These calculated values have been blurred a little, so none is exact.

As for the Al0.375Ga0.625P/AlP interface on a (001) GaP substrate, the Ec(AlP) - Ec(Al0.375Ga0.625P) with approximate HSE06 + SOC comes out at -0.58 eV.
In this work, the Ec(ZnS0.8125Se0.1875) - Ec(Al0.8125Ga0.1875P) for the Al0.8125Ga0.1875P/ZnS0.8125Se0.1875 interface on a (110) ZnS0.8125Se0.1875 substrate (remark: this method failed a lab check: barrier for electrons) at the approximate HSE06 + SOC level is 0.24 eV.
For CdCo/amorphous ZrO2 (remark: a learned potential made the glass; doubtful), approximate r2SCAN with HSE06 band edges gives the ΦBp as about 3.64 eV.
When germanium on the silicon site adjacent to boron on the silicon site in low quartz (silicon dioxide) is treated with approximate DFT-HSE06, the association energy (neutral pair from neutral constituents, isolated defects minus complex) is 0.32 eV.
Approximate DFT-HSE06 predicts the partitioning energy (bulk Ge minus bulk Si) for the Ge/Si(111) heterojunction with Al on an interfacial Ge or Si site (1.95 × 10¹⁴ atoms per square centimeter) to be about -0.6 eV.
Approximate DFT-HSE06 | hydrogen in an interstitial position adjacent to chlorine on the selenium site in 2H-tungsten(IV) selenide (P6_3/mmc, #194) | association energy (neutral pair from neutral constituents, isolated defects minus complex) | about 0.3 eV
Approximate DFT-r2SCAN monovacancy formation energy for rhodium-vacancy-assisted migration of rhodium-site palladium in metallic rhodium: 2.12 eV.
Approximate DFT-r2SCAN association energy (Se_P (q = +1) + v_In (q = 0) → (Se_P–v_In) (q = +1), isolated defects minus complex) for a missing indium atom adjacent to selenium on the phosphorus site in indium(III) phosphide (remark: Se_P–v_In(+1) can rearrange into a lower defect; Se_P–v_In can rearrange into a lower defect; v_In(0) can rearrange into a lower defect; the host may rearrange around v_In(0); v_In can rearrange into a lower defect): 0.43 eV.
For P for Si in the film (site 23, with 7 Ti and 2 Si as neighbours) at a contact of amorphous Ti0.50Si0.50 on Si, wide sample 7, the ΔE_seg (bulk reference) expected from approximate r2SCAN (Ansatz, on VASP's structure, k points: 3) is about -0.6 eV.
